crystal, symmetry, functional, reflectance at the dip minimum [%]
tetragonal Sr₈GePb₇W₈, "P4/nmm, #129", ML-r²SCAN+rVV10, 41.6
tetragonal Ce₂NbTe₂RuO₄, "I4/mmm, #139", ML-r2SCAN, 26.9
orthorhombic La₆PtZn₅, "Cmmm, #65", ML-r2SCAN, 58.1
Ca7Bi10SbRh12, I4/mmm, ML-r2SCAN, 39.7
PbY3S4, Cmmm, ML-r2SCAN, 13.6
monoclinic Cu₆Te₁₂Mo₃Pd₂W, "P2/m, #10", ML-r²SCAN+rVV10, 37.6
monoclinic Cu₅O₂S₂, "C2/m, #12", ML-r2SCAN, 17.3
Pd8Ga2Se, C2/m, ML-r2SCAN, 49.4
monoclinic PtAlCrSe₄, "C2/m, #12", ML-r²SCAN+rVV10, 31.9
tetragonal CaAu₂Sn, "P4/nbm, #125", ML-r2SCAN, 61.2
Ti4Cr3Mg, P4/mmm, ML-r2SCAN, 50.1
orthorhombic Ir₄CuIn₄, "Imm2, #44", ML-r2SCAN, 41.3